Output of a DFT surrogate for possibly hypothetical materials (not simulated directly):

LaTi/ZrO2 stack by ML-r2SCAN meta-GGA (remark: a learned potential made the glass; this method failed a lab check) → effective metal work function 3.6 eV